Rough figures, taken from calculations and perturbed at random

Formula, Symmetry, System, Theory, Remark, Result
HfSiO4, I41/amd, "Pd migration by the interstitial mechanism, zircon-type, charge 0", approximate DFT-r2SCAN, -, migration barrier (along [0 0 1]) 0.17 eV
β-Ga2O3, -, Ge-on-Ga substitution next to a Mg-on-Ga substitution, approximate DFT-HSE06, -, transition level above valence band (+1/0) 0.62 eV
bixbyite In2O3, "Ia-3, No. 206", Ga-on-In substitution next to interstitial F, approximate DFT-HSE06, Ga_In–F_i can rearrange into a lower defect; F_i can rearrange into a lower defect, binding energy (positive if they attract) (between neutral defects) 0.27 eV
wurtzite ZnO, "P6_3mc, No. 186", Ga-on-Zn substitution next to a Li-on-Zn substitution, approximate DFT-HSE06, Li_Zn probably holds its hole too weakly here, binding energy (positive if they attract) (Ga_Zn(+1) + Li_Zn(-1) → Ga_Zn–Li_Zn(0)) 0.23 eV
diamond (C), -, substitutional Si next to interstitial C, approximate DFT-HSE06, -, binding energy (positive if they attract) (Si_C(0) + C_i(-2) → Si_C–C_i(-2)) 2.82 eV
baddeleyite (ZrO2), -, C-on-O substitution next to a N-on-O substitution, approximate DFT-HSE06, a level of C_O–N_O may be missing, binding energy (positive if they attract) (between neutral defects) 2.48 eV
2H-WS2, P63/mmc, O on S's site next to interstitial H, approximate DFT-HSE06, -, binding energy (positive if they attract) (O_S(0) + H_i(0) → O_S–H_i(0)) 0.39 eV
zircon-type ZrSiO4, -, Al-on-Si substitution next to interstitial H, approximate DFT-HSE06, -, binding energy (positive if they attract) (Al_Si(0) + H_i(+1) → Al_Si–H_i(+1)) 0.48 eV
hcp Co, "P6_3/mmc, No. 194", diffusion of the Ru_Co-V_Co complex, approximate DFT-r2SCAN, -, migration barrier (in all three dimensions) 0.5 eV
BN, "F-43m, No. 216", Si-on-B substitution next to a B-site vacancy, approximate DFT-HSE06, -, transition level above valence band (-1/-2) 3.48 eV
tetragonal SrTiO3, "I4/mcm, No. 140", "Ru hopping between interstitial positions, singly positive, unpaired electrons: 1", approximate DFT-HSE06, "The search reached its limit of time before it had tried every likely hop, so a lower path is likelier than usual; The lowest form's or the saddle's largest moves, in the smaller cell and then in HSE06, add up to over 0.8 Å, so HSE06's value is less sure", migration barrier (in all three dimensions) 1.78 eV
theta-Al2O3, -, Hf-on-Al substitution next to a Hf-on-Al substitution, approximate DFT-HSE06, the host may rearrange around Hf_Al–Hf_Al(-2), binding energy (positive if they attract) (Hf_Al(-1) + Hf_Al(-1) → Hf_Al–Hf_Al(-2)) 0.46 eV